Values estimated by a neural network for real and hypothetical materials.

Crystal & Symmetry & Functional & Remark & Result \\
\hline
non-crystalline Hf$_{23.5}$W$_{7.4}$O$_{69.1}$ & - & ML-r2SCAN with HSE06's shift & a learned potential made the glass; this method failed a lab check & estimated optical gap E$_{opt}$ from Tauc extrapolation 4.15 eV \\
Cd$_3$F$_{22}$Sn$_3$Zn$_5$ & P1 & ML-DFT (r2SCAN) & - & total (electronic + ionic) dielectric constant 17.3 \\